These calculated values have been blurred a little, so none is exact.

For reference, the approximate r2SCAN 3D migration barrier for Cu interstitial migration in Y₂O₃ (Ia3̄, bixbyite, singly positive) (remark: The test that the top is a first-order saddle didn't settle) is about 0.60 eV.
Q: What is the approximate r2SCAN 3D migration barrier for Ta interstitial migration in Sc₂O₃ (Ia3̄, bixbyite, net charge +5) (remark: r2SCAN's barrier changed by -0.33 eV from the smaller supercell to the larger, so it may not be converged in the cell's size)? A: about 3.42 eV.
Within approximate r2SCAN, the interface segregation energy with respect to a bulk-like site in GaN for interstitial F at the Al₀.₂₅Ga₀.₇₅N/GaN(0001) interface (0.95×10¹⁴/cm²) comes to -0.1 eV.
With approximate r2SCAN+rVV10 with HSE06 band edges, the ΦBn for a Cu(001) coating on rutile-structured MgF₂(110) is about 2.46 eV.
Using approximate r2SCAN, we find that the work of separation with slabs frozen at the interface geometry for a film of CuRe on amorphous SiO₂ (remark: a learned potential made the glass) is 1.2 J m-2.
We consider Na_i at the Si₀.₅Ge₀.₅/Si(001) heterointerface (1.69×10¹⁴/cm²) (remark: the alloy is an ordered stand-in), for which the approximate r2SCAN partition energy in Si₀.₅Ge₀.₅ relative to Si is -0.11 eV.
For the B dopant occupying Si site 7 in the film of an a-Ti₀.₃₃(Si,Ge)0.67-on-Si₀.₅Ge₀.₅ contact (coordination 4 Ti + 2 Ge + 2 Si, sample 4), the ΔE_seg (bulk reference) expected from approximate r2SCAN (VASP, relaxed) is -0.6 eV.
In approximate r2SCAN, the migration energy for two-dimensional diffusion in the (0 0 1) plane associated with N migration by the interstitial mechanism in WSe2 (P63/mmc, bulk 2H, charge -1) is about 2.7 eV.
